Estimates, from a fitted model

ML-estimated mean atomic volume [Å³]:
Ni₀.₀₅Sn₃TeRh₃.₉₅: 18.09
rubidium yttrium oxide (RbYO₂): 16.95
KTaB₂O₆: 12.85
CeMg2: 28.0
K₂Te₃W₃O₁₆ (#5): 14.96
CaV₂GeO₈: 12.53
Cr7NbH9Br2O: 11.25
LaSiAg: 23.2
ZnCa₃AsO₆F: 13.20
Mn3PIr: 13.14
rubidium cesium copper sulfide (Rb₀.₀₁Cs₀.₉₉CuS₆): 25.4
RuW₂ intermetallic: 15.11
CeB: 18.12
PrCoTe₂O₈: 12.95
CoP₂Pb₂O₈: 13.72
Li2ScAgF6: 12.00
Zr5Sb3O: 19.65
NiH₁₂C₁₀Br₂N₄O₂: 11.39
KLiAsHO₃: 14.28
strontium yttrium ruthenium oxide (Sr₃YRu₂O₉): 13.33
neodymium chromium cobalt oxide (Nd₆Cr₃CoO₁₅): 12.44
Cs₄Rb₃Hf₂Be₆F₂₇: 16.46
NiGa₂ intermetallic: 14.82
ClH₁₂C₄O₃: 8.71
NdO₈Se₃Tl: 16.40
HgBa1.88Sr0.12CaCu2O6.22: 15.33
AgH6C6NS0.06O1.94: 10.12
Na₂CaNb₂CoO₈: 12.09
calcium strontium ruthenium oxide (Ca₁.₆₂Sr₀.₃₈RuO₄) (#61): 12.93
lutetium gallium selenide (Lu₅GaSe₉): 25.2
strontium zinc copper arsenide (Sr₂Zn₃Cu₉As₇): 17.04
Ba₃Ho₂B₈Pt₃O₂₄: 12.43